At the ML-r²SCAN+rVV10 level, Mo5Si3 (101) deposited on VB2 (10-11) shows a Φ(Mo5Si3) − Φ(VB2) of -0.26 eV.